Machine-learning estimates, not calculations

| Formula | Space group | Case | Method | Remark | Result |
|---|---|---|---|---|---|
| HfO2 | Pca21 | In on Hf's site next to a vacancy of O | estimated HSE06 | shallow levels aren't counted | charge transition level (+1/-1) below the conduction band minimum 2.31 eV |
| 3C-SiC | - | one Pd atom in place of a host Si atom and a single Mn interstitial side by side | ML-predicted HSE06 | shallow levels aren't counted | energy of the +1/0 transition above the valence band top 1.32 eV |
| β-Ga2O3 | C2/m | complex of substitutional Li on the Ga site and a single Ba atom replacing Ga at nearest-neighbour separation | surrogate HSE06 | - | binding energy (positive if they attract) (Ba_Ga(0) + Li_Ga(+1) → Ba_Ga–Li_Ga(+1)) 2.33 eV |
| zinc-blende ZnTe | - | Fe on interstitial sites, q = +1 | ML-predicted r2SCAN | - | long-range migration barrier 0.4 eV |
| bixbyite Y2O3 | - | Sn_Y substitutional defect with Na substituting for Y as its nearest neighbour | estimated HSE06 | - | stabilization energy of the pair in Na_Y(-2) + Sn_Y(-1) → Na_Y–Sn_Y(-3) -0.31 eV |
| monoclinic ZrO2 | - | nearest-neighbor pair of Ta in place of one Zr atom and Fe substituting for Zr | ML-estimated HSE06 | shallow levels aren't counted | (0/-1) level measured from the valence band maximum 3.13 eV |
| fluorite CaF2 | - | silicon in place of one fluorine atom paired with an extra, interstitial sodium atom | ML-predicted HSE06 | - | E_B (neutral) 5.17 eV |
| rhombohedral LaAlO3 | R-3c | first-neighbour pair formed by Hf occupying one La site and B occupying one La site | ML-HSE06 | - | binding energy (attraction positive) for B_La(-2) + Hf_La(+1) → B_La–Hf_La(-1) 0.7 eV |